These calculated values have been blurred a little, so none is exact

Q: What does approximate HSE06 give for the yttrium-oxygen pair ($\mathrm{Y_{Ca}}$–$\mathrm{O_{F}}$) in fluorite calcium difluoride?
A: The binding energy of the complex ($\mathrm{O_{F}}^{0}$ + $\mathrm{Y_{Ca}}^{+}$ → ($\mathrm{O_{F}}$–$\mathrm{Y_{Ca}}$)$^{+}$, energy released on pairing) is -0.05 eV.

Task: estimate the approximate HSE06 result for the strontium-fluorine pair ($\mathrm{Sr_{Hf}}$–$\mathrm{F_{O}}$) in hafnium dioxide (HfO$_{2}$) (space group Pca2$_{1}$).
Answer: trap level E$_{t}$ − E$_{v}$ (−/3−) 6.01 eV

Task: estimate the approximate HSE06 result for the carbon-carbon pair ($\mathrm{C_{Si}}$–$\mathrm{C_{Si}}$) in elemental silicon (Si).
Answer: binding energy of the complex ($\mathrm{C_{Si}}^{0}$ + $\mathrm{C_{Si}}^{0}$ + 2 e⁻ → ($\mathrm{C_{Si}}$–$\mathrm{C_{Si}}$)$^{2-}$, energy released on pairing) -0.28 eV

Task: estimate the approximate HSE06 result for the vacancy-nitrogen pair ($\mathrm{V_{S}}$–$\mathrm{N_{S}}$) in tungstenite (tungsten disulphide) (space group P6$_{3}$/mmc).
Answer: binding energy of the complex (neutral pair from neutral constituents, energy released on pairing) 0.02 eV

Task: estimate the approximate HSE06 result for an interstitial hydrogen atom adjacent to vanadium at the silicon position in 4H-carborundum (space group P6$_{3}$mc).
Answer: binding energy of the complex (E$_{F}$ = E$_{v}$ + E$_{g}$/2, energy released on pairing) 1.53 eV

Task: estimate the approximate r2SCAN result for Sn migration by the interstitial mechanism in ZnS (space group F-43m) (zinc-blende, charge +2) (remark: In r2SCAN a form with the displaced host atom further from the guest, or the host further rearranged, lies up to 0.2 eV below the lowest compact form).
Answer: three-dimensional migration energy 0.23 eV

Q: What does approximate HSE06 give for the titanium-nitrogen pair ($\mathrm{Ti_{Zr}}$–$\mathrm{N_{O}}$) in monoclinic zirconium oxide (space group P2$_{1}$/c)?
A: The binding energy of the complex (n-type limit, E$_{F}$ = E$_{c}$, energy released on pairing) is -0.09 eV.

Q: What does approximate r2SCAN give for aluminum hopping between interstitial positions in β-gallia (q = +3)?
A: The energy barrier for migration along [0 0 1] is 0.84 eV.

Task: estimate the approximate HSE06 result for the aluminum-aluminum pair ($\mathrm{Al_{La}}$–$\mathrm{Al_{La}}$) in A-type lanthanum(III) oxide (remark: some electrons of Al_La–Al_La(-2) may be the host's own).
Answer: trap level E$_{t}$ − E$_{v}$ (0/2−) 4.74 eV

Task: estimate the approximate HSE06 result for the nitrogen-germanium pair ($\mathrm{N_{i}}$–$\mathrm{Ge_{Ga}}$) in gallium(III) nitride (GaN).
Answer: binding energy of the complex ($\mathrm{Ge_{Ga}}^{+}$ + $\mathrm{N_{i}}^{+}$ → ($\mathrm{Ge_{Ga}}$–$\mathrm{N_{i}}$)$^{2+}$, energy released on pairing) -0.85 eV

Q: What does approximate HSE06 give for the oxygen-hafnium pair ($\mathrm{O_{i}}$–$\mathrm{Hf_{Y}}$) in cubic yttrium(III) oxide?
A: The trap level E$_{t}$ − E$_{v}$ (+/−) is 1.71 eV.

Q: What does approximate HSE06 give for the vacancy-beryllium pair ($\mathrm{V_{N}}$–$\mathrm{Be_{B}}$) in boron nitride (BN) (space group F$\bar{4}$3m) (remark: Be_B–v_N(-2) has rearranged away from the named sites; v_N can rearrange into a lower defect)?
A: The binding energy of the complex ($\mathrm{Be_{B}}^{-}$ + $\mathrm{V_{N}}^{-}$ → ($\mathrm{Be_{B}}$–$\mathrm{V_{N}}$)$^{2-}$, energy released on pairing) is 0.33 eV.